| formula | symmetry | system | theory | remark | result |
|---|---|---|---|---|---|
| SnV2O7 | P21, no. 4 | N atom occupying an O lattice site | ML-r2SCAN with HSE06 band edges | further charges may be stable | trap level E_t − E_v (0/-) 2.2 eV |
| GaPSe2S2 | P222, no. 16 | - | ML-r2SCAN | - | bulk modulus B_0 14 GPa |